Estimates from a network trained on simulations for real and hypothetical materials (not simulated directly)

Q: What does ML-r2SCAN with HSE06 band edges give for Ir(Zn) in tetragonal BeZnSi2P4 [I-4] (remark: further charges may be stable)?
A: The (+1/0) thermodynamic transition level above the valence band edge is 0.87 eV.

Task: estimate the ML-r2SCAN+rVV10 result for a neutral Ag vacancy in Y3In3Ag2Sb4Se4 [P-4m2] (Ag-rich).
Answer: ΔEf 0.15 eV